CdGaB3SN4 [R3m], temperature: 300 by ML-r²SCAN → isotopically pure average lattice thermal conductivity at 300 K (r2SCAN, BTE) 44 W m⁻¹ K⁻¹
Al3PSe3 [Cmc2_1], temperature: 300 by ML-r²SCAN → isotopically pure average lattice thermal conductivity at 300 K (r2SCAN, BTE) 12.0 W m⁻¹ K⁻¹